Estimates from a network trained on simulations for real and hypothetical materials (not calculations).

Calculations on ScCuO3 in C2/m with ML-r2SCAN+rVV10 yield a net magnetization of 0.000 μB per atom.
Calculations on Ti6Mo7W5C12 in Cm with ML-r²SCAN yield a net magnetization of 0.000 μB per atom.
With ML-r²SCAN, we obtain for Fe3V3Rh2 in P4/mmm a net magnetization of 0.613 μB per atom.
Calculations on AlPaMgS2Cl6 in Cm with ML-r2SCAN+rVV10 yield a net magnetization of 0.000 μB per atom.